# A fitted model's guesses for known or invented materials (not first-principles results)

With ML-r2SCANh, we obtain for Ac2 Nb6 O23 Rb2 Sn2 [P-1] a mean atomic volume of 15 Å³/atom.

Calculations on Se6 Ta1 Tl2 [C2/m] with ML-r2SCAN+rVV10 yield a predicted band gap including spin-orbit coupling of 0.0 eV.

With ML-DFT (r2SCAN), we obtain for Cu1 Ga1 Se1 Te1 [Cc] a stiffness coefficient c12 of 37 GPa.

With ML-r2SCAN+rVV10, we obtain for As2 Ca1 O4 [P1] a predicted hydrostatic deformation potential of the lowest direct gap (dE/d ln V) of 1.3 eV.